Machine-learning estimates, not calculations

With ML-estimated HSE06, we obtain for a Be_Hf-Mn_i pair in m-HfO2 (remark: shallow levels aren't counted) a (3+/2+) charge transition level below the CBM of 4.48 eV.